ML-r2SCAN+rVV10 with HSE06 band edges predicts that 1L HfSe₂ supported on Ru(101̄1) (remark: this method failed a lab check) has an n-type Schottky barrier of 0.29 eV.